Approximate values: calculated results with some random noise added.

As for Rb2PbCl6(100) (Fm-3m)/WO3(001) (P4/nmm), the valence band step from WO3 to Rb2PbCl6 with approximate r2SCAN+rVV10 with HSE06 band edges comes out at 0.84 eV.
This section concerns vacancy-assisted diffusion of substitutional zinc on nickel sites in nickel (Ni), whose vacancy formation energy (VFE) in approximate DFT-r2SCAN is about 1.45 eV.
With exchange and correlation described by approximate r2SCAN+rVV10 with HSE06 band edges, the conduction band step from Mo0.5W0.5Te2 to MoTeSe for MoTeSe on Mo0.5W0.5Te2 is about -0.63 eV.
The transition level ε(+5/+6) measured from the VBM obtained with approximate DFT-HSE06 for a Li_i-N_O pair in monoclinic hafnium dioxide (P2_1/c) (remark: N_O–Li_i(+6) may not be converged; N_O–Li_i(+5) may not be converged) is about 1.02 eV.
Within approximate r2SCAN+rVV10 with HSE06 band edges, the φ_Bp for the TbTe(100) (Fm-3m)/AgCl(100) (Fm-3m) interface (remark: this method failed a lab check: a barrier's change between two metals on one substrate; 4f levels left out) comes to about 1.5 eV.
Approximate DFT-HSE06 migration barrier in all three dimensions for Ga migration by the interstitial mechanism in Sc2O3 (Ia-3, bixbyite, charge +3): 1.43 eV.
Question: For interfacial Fe occupying Al or Ga lattice sites in the Al0.25Ga0.75N/GaN(0001) heterostructure (areal density 2.85 × 10¹⁴ cm⁻²), what is the shift of the VBO and CBO (Al0.25Ga0.75N − GaN) in approximate DFT-r2SCAN? Answer: 0.0 eV.
For the relative energy of an interstitial in bulk germanium (main interface site as zero) of interfacial H_i in GaAs/Ge(001) (areal density 1.55 × 10¹⁴ cm⁻²) (remark: another sort of site lies lower), approximate DFT-HSE06 yields about 0.10 eV.
Going by approximate r2SCAN+rVV10 with HSE06 band edges, the conduction band step from GeH to GeSe for monolayer GeSe stacked on monolayer GeH should be about -0.1 eV.
With the approximate DFT-HSE06 functional, the transition level ε(+1/+2) measured from the VBM for a H_i-Cl_Se pair in 2H-tungsten diselenide works out to about 0.28 eV.
The approximate DFT-HSE06 value of the association energy for neutral defects (positive if bound) for Mg on B's site next to Mg on B's site in h-BN (P63/mmc) (remark: Mg_B–Mg_B can rearrange into a lower defect) is 3.2 eV.
For the interface of In0.25Ga0.75N on GaN(0001), we find the approximate DFT-HSE06 valence band step from GaN to In0.25Ga0.75N to be 0.22 eV.
We report the approximate r2SCAN+rVV10 with HSE06 band edges valence band step from PbO to In2Se3-tet for monolayer PbO stacked on monolayer In2Se3-tet (remark: this method failed a lab check: barrier for holes) as about -0.10 eV.
Our approximate DFT-HSE06 estimate of the association energy for neutral defects (positive if bound) for a Sr_La-N_O pair in hexagonal lanthanum(III) oxide (P-3m1) (remark: the host may rearrange around N_O–Sr_La(0)) is 1.33 eV.
Using approximate DFT-HSE06, we find that the association energy for neutral defects (positive if bound) for Si on As's site next to a vacancy of B in cubic BAs (F-43m) is 0.95 eV.
